Calculated results with some random noise added

crystal  space group  case  method  remark  binding energy when E_F lies at the host's own trapped hole's level [eV]
HfO2  Pca21  single F atom replacing O immediately neighbouring one Ti atom in place of a host Hf atom  approximate HSE06  the host may rearrange around Ti_Hf(+2)  0.22